Estimates, from a fitted model

For each compound: ML-estimated lattice constant a [Å]; ML-estimated Debye temperature [K]
YbOs2 (space group P63/mmc) = 5.85 228
Sr3CoP2S9 (space group P63/mmc) = 9.4 273
CeNi4As12 (space group Im-3) = 8.5 352
Zr4Re2P (space group Fd-3m) = 10.9 285
Mn(NiO2)2 (space group Fd-3m) = 8.6 486
Nb4Co2C (space group Fd-3m) = 11.2 380
La10Sb5O4 (space group I4/mcm) = 6.5 208
LiH2Cl3O (space group P63/mcm) = 7.3 228
Mn0.71Cu0.29Sb2O4 (space group P42/mbc) = 9.3 254
RbBiSe0.3S1.7 (space group R-3m) = 4.60 194
Y3Cu9(OH)19F8 (space group R-3) = 8.2 435
ZrMn6Ga6 (space group P6/mmm) = 6.15 423
CaCu2As1.68Sb0.32 (space group I4/mmm) = 4.19 239
Ni3Sn1.99Si0.01S2 (space group R-3m) = 5.72 285
Y3Ni0.495Co0.005SnS7 (space group P63) = 10.0 304
Cd3Cu0.71Pd0.29N0.92 (space group Pm-3m) = 5.84 230
AlCd2AgS4 (space group I-42m) = 5.70 237
SnHg6In4Br6 (space group P213) = 10.2 114
Al0.05Mg0.95Nb2 (space group P-3m1) = 5.36 310
Er2TeO2 (space group I4/mmm) = 3.87 265
BaLa2Sc2Te7 (space group P42/mnm) = 9.1 202
C6CoKLaO6 (space group P-31c) = 7.8 331
HfCr0.37Sn1.63 (space group P63/mmc) = 7.1 234
CsNa2 (space group P63/mmc) = 7.8 88.4